Surrogate-model predictions

{"formula": "polar orthorhombic HfO2", "case": "nearest-neighbor pair of a F interstitial and La at a Hf site", "xc": "surrogate HSE06", "binding energy with pair and constituents neutral [eV]": 1.44}
{"formula": "HfZrO4", "sg": "Pc", "case": "Ti_Zr substitutional defect directly beside one Ta atom in place of a host Zr atom, an ordered alloy", "xc": "ML-estimated HSE06", "binding energy of the complex formed via Ta_Zr(-1) + Ti_Zr(-1) → Ta_Zr–Ti_Zr(-2) [eV]": 0.08}